These calculated values have been blurred a little, so none is exact.

The short answer is that the approximate hybrid DFT (HSE06) shift of the band offsets (GaAs less Ge) for the oxygen interstitial defect at the interface formed by GaAs on the (110) face of germanium (1.46 × 10¹⁴ atoms per square centimeter) is 0.0 eV.
System: an interstitial hydrogen atom at the interface of AlAs grown on (001)-oriented GaAs (1.56 × 10¹⁴ atoms per square centimeter) (remark: a nearly equal site gives another shift); functional: approximate DFT (r2SCAN); shift of the band offsets (AlAs less GaAs): about -0.08 eV.
Approximate hybrid DFT (HSE06) shift of the band offsets (GaP less Si) for C in place of Si at the interface of GaP on Si(001) (1.69×10¹⁴ per cm²): 0.02 eV.
Based on approximate hybrid DFT (HSE06), the shift of the band offsets (Al0.5Ga0.5As less GaAs) for Sc replacing Al or Ga at the interface of Al0.5Ga0.5As grown on GaAs(001) (1.56 × 10¹⁴ atoms per square centimeter) is estimated at about 0.00 eV.
When B replacing Ga or In at the interface of In0.5Ga0.5P grown on GaAs(001) (1.56 × 10¹⁴ atoms per square centimeter) is treated with approximate hybrid DFT (HSE06), the shift of the band offsets (In0.5Ga0.5P less GaAs) is 0.0 eV.
Based on approximate DFT (r2SCAN), the shift of the band offsets (In0.5Ga0.5As less InP) for B replacing Ga or In at the interface of In0.5Ga0.5As grown on InP(001) (1.43 × 10¹⁴ atoms per square centimeter) is estimated at 0.01 eV.
Note that the approximate DFT (r2SCAN) shift of the band offsets (Ge less Si) for C in place of Ge or Si at the interface of Ge on Si(001) (0.84×10¹⁴ per cm²) is 0.00 eV.
For a system consisting of In in place of Al or Ga at the interface of Al0.5Ga0.5As on GaAs(001) (0.78×10¹⁴ per cm²), the approximate DFT (r2SCAN) shift of the band offsets (Al0.5Ga0.5As less GaAs) is about -0.02 eV.
